| formula | space group | system | method | remark | result |
|---|---|---|---|---|---|
| K₂CdSnTeSeS₂ | P1 | sulfur-site vacancy, growth conditions most conducive to defect formation | ML-r2SCAN with HSE06 band edges | further charges may be stable | defect formation energy with EF halfway between the VBM and CBM 1.03 eV |
| Ga3Mo2S7 | P-6 | interstitial Mo | an ML model of the study of a defect (r2SCAN, against HSE06's band edges) | further charges may be stable | defect formation energy (DFE) with EF at the center of the band gap, under defect-favoring growth conditions 3.47 eV |
| Pb₃GeO₅ | P2₁ | interstitial hydrogen atom, growth conditions most conducive to defect formation | ML-r2SCAN with HSE06 band edges | further charges may be stable | defect formation energy with EF halfway between the VBM and CBM 0.48 eV |
| CaBe₅P₄ | P2₁/c | calcium self-interstitial, growth conditions most conducive to defect formation | ML-r2SCAN with HSE06 band edges | further charges may be stable | defect formation energy with EF halfway between the VBM and CBM 3.79 eV |
| La₄Ge₄O₅N₆ | P2₁3 | lanthanum self-interstitial | an ML model of the study of a defect (r2SCAN, against HSE06's band edges) | further charges may be stable | defect formation energy (DFE) with EF at the center of the band gap, under defect-favoring growth conditions 3.70 eV |
| BaCa₂MgSe₄ | Cmcm | selenium antisite on the calcium site, growth conditions most conducive to defect formation | ML-r2SCAN with HSE06 band edges | further charges may be stable | defect formation energy with EF halfway between the VBM and CBM 1.46 eV |
| Ge₅SnTe₆ | C2/m | tin antisite on the germanium site, growth conditions most conducive to defect formation | ML-r2SCAN+rVV10 with HSE06 band edges | further charges may be stable | defect formation energy with EF halfway between the VBM and CBM -0.04 eV |
| Ca2LaNbO6 | Pc | Mo on Nb's site, in the growth that favours it most | ML-r2SCAN with HSE06 band edges | further charges may be stable | defect formation energy with EF halfway between the VBM and CBM -0.80 eV |
| Cu2InVS4 | Ama2 | V on Cu's site, in the growth that favours it most | ML-r2SCAN with HSE06 band edges | further charges may be stable | defect formation energy with EF halfway between the VBM and CBM 1.26 eV |
| Zn2TeSe | P3m1 | Br on Se's site, in the growth that favours it most | ML-r2SCAN+rVV10 with HSE06 band edges | further charges may be stable | defect formation energy with EF halfway between the VBM and CBM 0.42 eV |
| MgTe2 | Pnnm | interstitial Li, in the growth that favours it most | ML-r2SCAN+rVV10 with HSE06 band edges | further charges may be stable | defect formation energy with EF halfway between the VBM and CBM 0.81 eV |
| Sc₂Se₃ | Fddd | zirconium dopant on a scandium site, growth conditions most conducive to defect formation | ML-r2SCAN with HSE06 band edges | further charges may be stable | defect formation energy with EF halfway between the VBM and CBM -0.46 eV |
| Ga₃O₃(VO₄) | R3m | gallium self-interstitial, growth conditions most conducive to defect formation | ML-r2SCAN with HSE06 band edges | further charges may be stable | defect formation energy with EF halfway between the VBM and CBM 0.71 eV |
| β-ZnC₂O₄ | - | arsenic dopant on an oxygen site, growth conditions most conducive to defect formation | ML-r2SCAN with HSE06 band edges | further charges may be stable | defect formation energy with EF halfway between the VBM and CBM 3.51 eV |
| SiP | Cmc2₁ | nitrogen dopant on a phosphorus site, growth conditions most conducive to defect formation | ML-r2SCAN+rVV10 with HSE06 band edges | further charges may be stable | defect formation energy with EF halfway between the VBM and CBM 1.49 eV |
| SbSiTe₃ | R3̄ | bismuth dopant on a tellurium site, growth conditions most conducive to defect formation | ML-r2SCAN+rVV10 with HSE06 band edges | further charges may be stable | defect formation energy with EF halfway between the VBM and CBM 0.47 eV |